Estimates for ideal, clean interfaces

Formula & Functional & Remark & Ideal work of separation [J m⁻²] \\
\hline
tetragonal FeNi(001) covered by rhombohedral Y2C(0001) & ML-estimated r²SCAN+rVV10 & - & 2.99 \\
Sr(111) on a TaN-terminated TaN(10−11) (tungsten carbide type) substrate & ML-estimated r²SCAN+rVV10 & this method has passed no lab check, and failed one on pairs that react & 2.2 \\
cubic CsBr(100) covered by hexagonal VB2(10-12) & ML-estimated r²SCAN+rVV10 & this method failed a lab check: work of separation & 0.84 \\
fcc Cu(111) covered by fcc Pb(111) & ML-estimated r²SCAN+rVV10 & - & 1.96 \\
olivine-type BeAl2O4(100) covered by tetragonal InPS4(100) & ML-estimated r²SCAN+rVV10 & - & 0.56 \\
V(110) on a rock salt-type ScN(001) substrate & ML-estimated r²SCAN+rVV10 & this method failed its lab check & 2.46 \\
tetragonal BaNb4O6(001) covered by β′-TaRu(101) & ML-estimated r²SCAN+rVV10 & - & 2.56 \\
tetragonal AgAuF4(110) covered by α-Pt2Si(112) & ML-estimated r²SCAN+rVV10 & this method failed a lab check: work of separation & 1.14 \\
orthorhombic YSi(001) covered by rhombohedral HgIn(01-12) & ML-estimated r²SCAN+rVV10 & - & 1.5 \\
cubic LiBr(100) covered by hexagonal Tm(10-10) & ML-estimated r²SCAN+rVV10 & this method failed a lab check: work of separation & 0.56 \\
rhombohedral KNdTe2(0001) covered by orthorhombic BaH2(001) & ML-estimated r²SCAN+rVV10 & - & 0.35 \\
P63/mmc Tc(10-10) on P212121 BeO2H2(001) & ML-estimated r²SCAN+rVV10 & this method failed a lab check: work of separation & 0.83 \\
Im-3m Fe(110) on I41/amd Sn(100) & ML-estimated r²SCAN+rVV10 & - & 2.93 \\
orthorhombic Nb2C(011) covered by cubic TiIr3(110) & ML-estimated r²SCAN+rVV10 & - & 4.18 \\
Pt(111) on a rock salt-type NbC(110) substrate & ML-estimated r²SCAN+rVV10 & this method has passed no lab check, and failed one on pairs that react & 4.43 \\
cubic SrCl2(111) covered by trigonal AlPO4(0001) & ML-estimated r²SCAN+rVV10 & - & 0.89 \\
hexagonal NbN(10-10) covered by orthorhombic SrSn(001) & ML-estimated r²SCAN+rVV10 & - & 1.23 \\
orthorhombic LaAsTe(001) covered by trigonal AgScSe2(10-10) & ML-estimated r²SCAN+rVV10 & - & 0.71 \\
I23 Bi12SiO20(110) on P-3m1 CaMg2N2(10-11) & ML-estimated r²SCAN+rVV10 & - & 1.2 \\
Nb(110) on an anti-anatase-type Mo2N(001) substrate & ML-estimated r²SCAN+rVV10 & this method has passed no lab check, and failed one on pairs that react & 4.13 \\
zinc-blende BeTe(110) covered by cubic Na2S(111) & ML-estimated r²SCAN+rVV10 & - & 0.25 \\
Pm-3m PrMg(110) on Pnma Ru4Si3(001) & ML-estimated r²SCAN+rVV10 & - & 3.3 \\
monoclinic Cu2SiS3(010) covered by hexagonal Cr2AlC(0001) & ML-estimated r²SCAN+rVV10 & this method failed a lab check: work of separation & 3.1 \\
tetragonal K2PtCl4(001) covered by orthorhombic PtO2(110) & ML-estimated r²SCAN+rVV10 & - & 0.39 \\
orthorhombic Sr3Sn2O7(100) covered by TiSi2(010) [Fddd] & ML-estimated r²SCAN+rVV10 & this method failed a lab check: work of separation & 1.41 \\
orthorhombic MgTe2O5(110) covered by cubic GeTe(110) & ML-estimated r²SCAN+rVV10 & - & 0.4 \\
Fm-3m LaH2(110) on P41212 SiO2(100) & ML-estimated r²SCAN+rVV10 & this method failed a lab check: work of separation & 2.6 \\
rhombohedral ZnTiO3(0001) covered by fcc Co(111) & ML-estimated r²SCAN+rVV10 & this method failed a lab check: work of separation & 1.04 \\
tetragonal NbAs(001) covered by CrB-type NiB(110) & ML-estimated r²SCAN+rVV10 & - & 4.58 \\
rutile CoF2(101) covered by monoclinic SrAl4O7(100) & ML-estimated r²SCAN+rVV10 & - & 1.05 \\
orthorhombic NiFe2O4(100) [spinel (110)] covered by tetragonal V3B2(110) & ML-estimated r²SCAN+rVV10 & this method failed a lab check: work of separation & 3.83 \\
monoclinic ZnSiO3(100) covered by orthorhombic Fe3C(010) & ML-estimated r²SCAN+rVV10 & this method failed a lab check: work of separation & 2.09 \\